Machine-learning estimates, not calculations

With surrogate HSE06, we obtain for the Ti_Hf-H_i complex in polar orthorhombic HfO2 a binding energy (positive if they attract) (between neutral defects) of 2.26 eV.

Calculations on the complex formed by vanadium in an interstitial position and a Li-for-Al substitution in 2H-AlN with ML-predicted HSE06 yield an E_bind ((Li_Al-vanadium_i) (q = 0) from Li_Al (q = -2) + vanadium_i (q = +2), energy released on pairing) of 3.21 eV.

With estimated HSE06, we obtain for the 1NN complex of one Zr atom in place of a host In atom with Sc on the In sublattice in bixbyite In2O3 in Ia-3 a binding energy with the Fermi level at the host's own trapped hole's level of -0.14 eV.

Calculations on a nearest-neighbor pair of an extra, interstitial nickel atom and carbon on the aluminum site in α-Al2O3 with ML-estimated HSE06 yield a binding energy for C_Al(-2) + Ni_i(0) → C_Al–Ni_i(-2) of 3.39 eV.